Estimates for ideal, clean interfaces

According to estimated r²SCAN+rVV10, the MoO2(001) [P4_2/mnm]/Ti5Si3(10-10) [P6_3/mcm] interface has an interface separation energy of 3.96 J m⁻².